Properties predicted by machine learning for materials that may not exist.

[ML-DFT-r2SCAN] IrKSeS (R3m): me* in the ab plane = 0.4 m₀